Machine-learning estimates, not calculations

Si2N2O (Cmc21), Mg migration by the interstitial mechanism, orthorhombic, charge 0 | ML-predicted DFT-r2SCAN | migration barrier: 0.66 eV
3C-carborundum, interstitial Sn (Sn_i) diffusion, q = 0 | estimated DFT-r2SCAN | migration barrier: 2.28 eV
zinc blende gallium monoarsenide, interstitial Sr (Sr_i) diffusion, q = +2 | surrogate DFT-HSE06 | migration barrier: 1.48 eV
ZnO (P63mc), Al migration by the interstitial mechanism, wurtzite, charge +1 | estimated DFT-HSE06 | migration barrier: 1.09 eV